Machine-learning estimates for real and hypothetical materials

Within ML-r2SCAN+rVV10 with HSE06 band edges, single-layer WSe₂ in contact with PtTe (remark: this method failed a lab check) is found to have an n-type Schottky barrier of 1.25 eV.